MnTiSn2O8 (space group Cmmm) by ML-r²SCAN+U (remark: without LO-TO splitting) -> highest-frequency Γ mode without LO–TO splitting 796 cm^-1
Hf3Ta4Ti2Mo5P3 (space group I4mm) by ML-r2SCAN -> estimated band gap Eg 0.0 eV
Mn2Fe2O7 (space group Fd-3m) by ML-r²SCAN+U and HSE06 -> static dielectric constant 26
Zr4SiC2Pd (space group P-6m2) by ML-r2SCAN -> Drude plasma frequency 3.5 eV
Na2MnF6 (space group Fm-3m), (111) surface, from the bulk band edges by ML-HSE06 -> ionization potential 10.3 eV
amorphous Hf54Mo46 oxynitride with 35% N by ML-r²SCAN+rVV10 (remark: a learned potential made the glass) -> energy of formation -2.4 eV per atom
MgCoH6 (space group P-31c) by ML-r²SCAN+U -> enthalpy of formation -0.1 eV per atom
amorphous Si69Al31 oxynitride with 13% N by ML-r²SCAN with HSE06's shift (remark: a learned potential made the glass; this method failed a lab check) -> estimated optical band gap (Tauc) 6.1 eV
Zn3Ru (space group C2/m) by ML-r2SCAN -> bulk elastic modulus 143 GPa
Zn3Si5Re4O6N10 (space group Cm) by ML-r2SCAN -> enthalpy of formation -1.2 eV per atom
monolayer SnS on Cr(110) by ML-r²SCAN+rVV10 -> unrelaxed separation energy per unit area 4.2 J/m2
Pd3Zn2 (space group Cmmm), (511) slab by ML-r2SCAN -> vacuum work function 4.7 eV